Surrogate-model predictions for possibly hypothetical materials:

1. (10$\bar{1}$2) GeH$_{2}$PtU surface (P6$_{3}$/mmc): ML-PBEsol work function 4.02 eV
2. (110) Ga$_{2}$Pb$_{13}$Y$_{5}$ surface (Pmm2): ML-r²SCAN work function 3.85 eV
3. PtAg3 (Pm-3m), (110) surface: ML-r²SCAN work function 4.49 eV
4. (001) Ba$_{4}$Ga$_{3}$Sn surface (Pmm2): ML-r²SCAN work function 1.96 eV
5. (10$\bar{1}$2) BaCu$_{2}$Pt$_{3}$ surface (P6/mmm): ML-r²SCAN work function 3.93 eV
6. (010) In$_{5}$MgZr$_{2}$ surface (Pbam): ML-r²SCAN work function 4.02 eV
7. (20$\bar{2}$1) Cu$_{3}$Zn surface (P6$_{3}$/mmc): ML-PBEsol work function 4.77 eV
8. (11$\bar{2}$6) As$_{5}$S$_{8}$ surface (R$\bar{3}$c): ML-r²SCAN+rVV10 work function 5.17 eV